# ML estimates for materials that may not exist (not simulated directly)

ML-r2SCAN run on La3Pd2Si3 (space group Cmcm) finished: spectral extent of optical hyperbolicity = 0.000 eV
ML-r2SCAN+rVV10 run on In5As3S3 (space group P-4n2) finished: predicted minimum vertical gap between the valence and conduction bands = 0.60 eV